According to ML-r2SCAN+rVV10, Y5GeSe5 (C2/m, monoclinic) has a daylight through a 10 nm film of 61.8 %.
According to ML-DFT-r2SCAN, Ca4MgGa3N6 (Im-3m) has a volume of 13.7 Å³/atom.